Formula; Space group; Case; Theory; Ionization energy [eV]
LiCu2TaSe4(0 0 1); P-42m, #111; from the bulk band edges; ML-HSE06 hybrid DFT; 4.60
InCrSe3(1 0 1); Pnma, #62; from the bulk band edges; ML-r2SCAN meta-GGA; 5.57
Bi2SO2; Immm; (001) surface, from the bulk band edges; ML-HSE06 hybrid DFT; 5.47
Be2Sn2AsP3(0 0 1); C2, #5; from the bulk band edges; ML-HSE06 hybrid DFT; 4.98
TlSbSe2(10-11); R-3m, #166; from the bulk band edges; ML-r2SCAN+rVV10; 4.14
As2O3(1 0 0); Pccn, #56; from the bulk band edges; ML-r2SCAN meta-GGA; 6.01
SnTa2O6(3 1 2); Cm, #8; from the bulk band edges; ML-r2SCAN meta-GGA; 6.54
Ba2InO3F(0 0 1); P4/nmm, #129; from the bulk band edges; ML-r2SCAN meta-GGA; 3.46